Machine-learning estimates, not calculations

I4/mcm KInTe2(110) on I4/mcm KN3(112) by ML-r2SCAN+rVV10 => work per unit area to separate the interface into two free surfaces 0.34 J/m²
P4/mmm CuAu(110) on P63/mmc MoS2(0001) by ML-r2SCAN+rVV10 (remark: this method failed a lab check: work of separation) => work per unit area to separate the interface into two free surfaces 0.78 J/m²
cubic Pd₁₃Te₃(100)/bcc Mo(100) interface by ML-r2SCAN+rVV10 => work per unit area to separate the interface into two free surfaces 4.99 J/m²
R-3 Pd20Te7(11-20) on P63/mmc NiSb(0001) by ML-r2SCAN+rVV10 => work per unit area to separate the interface into two free surfaces 2.96 J/m²
tetragonal Ta₂Se(001)/orthorhombic VB(111) interface by ML-r2SCAN+rVV10 => work per unit area to separate the interface into two free surfaces 0.99 J/m²
hexagonal Zr₅Al₃C(101̄0)/hexagonal NbN(101̄2) interface by ML-r2SCAN+rVV10 => work per unit area to separate the interface into two free surfaces 3.74 J/m²
tetragonal PaAs₂(001)/orthorhombic YGe₃(010) interface by ML-r2SCAN+rVV10 => work per unit area to separate the interface into two free surfaces 1.85 J/m²
hexagonal Nb₃S₄(101̄0)/orthorhombic Ir₂Si(010) interface by ML-r2SCAN+rVV10 => work per unit area to separate the interface into two free surfaces 2.43 J/m²
P-3m1 La2O2S(01-11) on Pmc21 AlInN2(100) [wurtzite (11-20)] by ML-r2SCAN+rVV10 => work per unit area to separate the interface into two free surfaces 1.54 J/m²
cubic VN(100)/β-PbF₂(111) interface by ML-r2SCAN+rVV10 (remark: this method failed a lab check: work of separation) => work per unit area to separate the interface into two free surfaces 0.76 J/m²
tetragonal AlInAs₂(100) [zincblende (110)]/cubic K₂SnCl₆(110) interface by ML-r2SCAN+rVV10 => work per unit area to separate the interface into two free surfaces 0.35 J/m²
cubic CsAu(110)/cubic ZrO₂(110) interface by ML-r2SCAN+rVV10 => work per unit area to separate the interface into two free surfaces 0.59 J/m²
rhombohedral Sr₂NBr(101̄4)/trigonal CaMg₂As₂(101̄1) interface by ML-r2SCAN+rVV10 => work per unit area to separate the interface into two free surfaces 0.93 J/m²
tetragonal InBi(001)/orthorhombic Ca₂Si(001) interface by ML-r2SCAN+rVV10 (remark: this method failed a lab check: work of separation) => work per unit area to separate the interface into two free surfaces 0.94 J/m²
Fm-3m Au(100) on P63/mmc Pt2Si3(10-10) by ML-r2SCAN+rVV10 => work per unit area to separate the interface into two free surfaces 2.34 J/m²
hexagonal SrAg₅(112̄1)/rhombohedral Ga₂O₃(011̄2) interface by ML-r2SCAN+rVV10 (remark: this method failed a lab check: work of separation) => work per unit area to separate the interface into two free surfaces 1.41 J/m²
cubic CdS(111)A/rhombohedral LiRhO₂(0001) interface by ML-r2SCAN+rVV10 => work per unit area to separate the interface into two free surfaces 0.74 J/m²
cubic KTaO₃(100)/cubic TlBr(100) interface by ML-r2SCAN+rVV10 => work per unit area to separate the interface into two free surfaces 0.6 J/m²
Cmcm BaPd(010) on I-43d Sc4C3(100) by ML-r2SCAN+rVV10 (remark: this method failed a lab check: work of separation) => work per unit area to separate the interface into two free surfaces 1.03 J/m²
Sr(001) on Li3PO4(110) (lithiophosphate structure) by ML-r2SCAN+rVV10 (remark: this method failed a lab check: a work of adhesion's change between two substrates) => reversible work per unit area to separate the interface into two free surfaces 0.51 J/m²
tetragonal Sn(101)/hexagonal V₂AlC(101̄0) interface by ML-r2SCAN+rVV10 => work per unit area to separate the interface into two free surfaces 1.82 J/m²
hexagonal TlInS₂(0001)/orthorhombic BaZnOS(001) interface by ML-r2SCAN+rVV10 => work per unit area to separate the interface into two free surfaces 0.49 J/m²
cubic NiMnSb(100)/rhombohedral Ti₈C₅(011̄2) interface by ML-r2SCAN+rVV10 => work per unit area to separate the interface into two free surfaces 3.33 J/m²
δ-Ni₂Si(001)/bcc Li(110) interface by ML-r2SCAN+rVV10 => work per unit area to separate the interface into two free surfaces 2.68 J/m²
Cmcm YGe(010) on P-3m1 CaCd2P2(10-11) by ML-r2SCAN+rVV10 (remark: this method failed a lab check: work of separation) => work per unit area to separate the interface into two free surfaces 1.44 J/m²
I4/mcm Ta2Si(101) on P63/mcm Hf5Ge3(10-11) by ML-r2SCAN+rVV10 => work per unit area to separate the interface into two free surfaces 4.23 J/m²
P21/c MoO2(010) on Fm-3m AgBr(110) by ML-r2SCAN+rVV10 (remark: this method failed a lab check: work of separation) => work per unit area to separate the interface into two free surfaces 0.5 J/m²
cubic HfB₁₂(111)/tetragonal CoGa₃(111) interface by ML-r2SCAN+rVV10 => work per unit area to separate the interface into two free surfaces 2.85 J/m²
I-4 Zr3Te(101) on C2/m Ni3Sn4(100) by ML-r2SCAN+rVV10 => work per unit area to separate the interface into two free surfaces 2.79 J/m²
Y(0001) coating on Li₂SiO₃(100) (lithium metasilicate structure) by ML-r2SCAN+rVV10 (remark: this method failed a lab check: a work of adhesion's change between two substrates) => reversible work per unit area to separate the interface into two free surfaces 0.73 J/m²
P63/mmc Hf3Al3C5(0001) on P21/c Ag2SiS3(10-1) by ML-r2SCAN+rVV10 (remark: this method failed a lab check: work of separation) => work per unit area to separate the interface into two free surfaces 1.65 J/m²
La(001) on Ga2O3(100) (β-gallia structure) by ML-r2SCAN+rVV10 (remark: this method failed a lab check: a work of adhesion's change between two substrates) => reversible work per unit area to separate the interface into two free surfaces 1.61 J/m²